Machine-learning estimates, not calculations

{"compound": "monoclinic HfO2", "space_group": "P21/c", "system": "Fe on Hf's site next to Si on Hf's site", "method": "ML-estimated HSE06", "binding energy, neutral complex from neutral partners [eV]": 0.38}
{"compound": "wurtzite GaN", "space_group": "P63mc", "system": "single Hf atom replacing Ga immediately neighbouring Mo occupying one Ga site", "method": "estimated HSE06", "remark": "shallow levels aren't counted", "ε(+1/0) referenced to the valence band edge [eV]": 3.11}
{"compound": "w-AlN", "system": "complex of substitutional As on the N sublattice and Si in place of one Al atom", "method": "ML-estimated HSE06", "binding energy (positive if they attract) (As_N(0) + Si_Al(+1) → As_N–Si_Al(+1)) [eV]": 0.35}
{"compound": "α-Al2O3", "space_group": "R-3c", "system": "S_O substitution next to a potassium interstitial", "method": "surrogate HSE06", "remark": "shallow levels aren't counted", "+2/+1 charge-state transition energy above the VBM [eV]": 1.34}
{"compound": "β-Si3N4", "system": "Mn_i defect and the Sn_Si substitutional defect on neighbouring sites", "method": "estimated HSE06", "neutral binding energy [eV]": 0.59}
{"compound": "α-quartz SiO2", "space_group": "P3221", "system": "Ca_Si-Fe_Si complex", "method": "ML-predicted HSE06", "remark": "shallow levels aren't counted", "transition level above valence band (0/-1) [eV]": 2.56}
{"compound": "rock-salt TaC", "system": "K on the C site paired with a C vacancy", "method": "estimated r2SCAN", "energy barrier for diffusion (excluding formation) [eV]": 5.18}
{"compound": "beta-Ga2O3", "system": "N interstitial adjacent to the V_Ga defect", "method": "ML-HSE06", "remark": "shallow levels aren't counted", "0/-1 thermodynamic level (from VBM) [eV]": 2.24}
{"compound": "hexagonal La2O3", "system": "nearest-neighbour pair of the F interstitial and Re substituting for La", "method": "surrogate HSE06", "remark": "shallow levels aren't counted", "thermodynamic +3/+2 level above the valence band [eV]": 1.73}
{"compound": "4H-SiC", "system": "1NN complex of the As_C substitutional defect with one Co atom in an interstitial position", "method": "surrogate HSE06", "remark": "shallow levels aren't counted", "transition level above valence band (+1/0) [eV]": 2.51}
{"compound": "zinc-blende GaAs", "space_group": "F-43m", "system": "single Ga vacancy and the W-on-Ga substitution on neighbouring sites", "method": "surrogate HSE06", "binding energy of the complex formed via W_Ga(+1) + v_Ga(-3) → W_Ga–v_Ga(-2) [eV]": 1.08}
{"compound": "quartz-type GeO2", "system": "Si on O's site next to interstitial K", "method": "estimated HSE06", "fixed-charge binding energy for Si_O(-2) + K_i(+1) → Si_O–K_i(-1) [eV]": 2.54}
{"compound": "zircon, ZrSiO4", "system": "Ti(i) with charge +3", "method": "ML-r2SCAN", "hopping barrier for long-range diffusion [eV]": 0.55}
{"compound": "Si", "system": "pair made of substitutional Ge and vanadium at an interstitial site", "method": "ML-HSE06", "remark": "shallow levels aren't counted", "transition level ε(2+/1+) measured from the VBM [eV]": 0.38}
{"compound": "zinc-blende CdTe", "space_group": "F-43m", "system": "Y on Cd's site next to interstitial Te", "method": "surrogate HSE06", "defect-pair binding energy for Y_Cd(+1) + Te_i(0) → Y_Cd–Te_i(+1) [eV]": 0.29}
{"compound": "monoclinic ZrO2", "system": "first-neighbour pair formed by the B_Zr substitutional defect and Ta occupying one Zr site", "method": "surrogate HSE06", "binding energy (positive if they attract) (B_Zr(-1) + Ta_Zr(0) → B_Zr–Ta_Zr(-1)) [eV]": 0.24}
{"compound": "cubic BN", "system": "Cl on N's site next to Y on B's site", "method": "surrogate HSE06", "binding energy, neutral complex from neutral partners [eV]": 1.1}
{"compound": "rhombohedral LaAlO3", "space_group": "R-3c", "system": "Li_La substitutional defect and a single Ag atom replacing La side by side", "method": "estimated HSE06", "stabilization energy of the pair in Ag_La(0) + Li_La(-2) → Ag_La–Li_La(-2) [eV]": 0.63}
{"compound": "litharge-type SnO", "system": "C substituting O and migrating via a O vacancy, q = 0", "method": "surrogate HSE06", "diffusion barrier [eV]": 1.54}
{"compound": "bixbyite In2O3", "system": "complex of tungsten at an indium site and a nickel atom at an interstitial site", "method": "estimated HSE06", "remark": "shallow levels aren't counted", "+2/+1 ionization level above the VBM [eV]": 2.48}
{"compound": "HfZrO4", "space_group": "Pc", "system": "Hf_Zr substitution next to zirconium replacing a hafnium atom, an ordered alloy", "method": "ML-estimated HSE06", "pair binding energy (Hf_Zr(-1) + Zr_Hf(-1) → Hf_Zr–Zr_Hf(-2)) [eV]": 0.33}
{"compound": "bulk 2H-MoS2", "system": "interstitial Pt atom in charge state +2", "method": "ML-r2SCAN", "hopping barrier for long-range diffusion [eV]": 1.15}
{"compound": "zinc-blende InP", "space_group": "F-43m", "system": "first-neighbour pair formed by F on the P sublattice and Lu occupying one In site", "method": "surrogate HSE06", "binding energy (positive if they attract) (F_P(0) + Lu_In(0) → F_P–Lu_In(0)) [eV]": 0.67}
{"compound": "wurtzite ZnO", "space_group": "P63mc", "system": "S on the O site next to a Ti_Zn substitution", "method": "ML-predicted HSE06", "complex binding energy, S_O(0) + Ti_Zn(+1) → S_O–Ti_Zn(+1) [eV]": -0.08}